Li on Mg's site in Mg5Se4S [Imm2] was studied in ML-DD-RSH-CAM (remark: further charges may be stable), where its E(0/−) - E$_{VBM}$ equals 1.2 eV.

O replacing Se in Cd$_2$SeS [P-4m2] was studied in ML-r2SCAN+rVV10 with HSE06 band edges (remark: further charges may be stable), where its E(0/−) - E$_{VBM}$ equals 2.3 eV.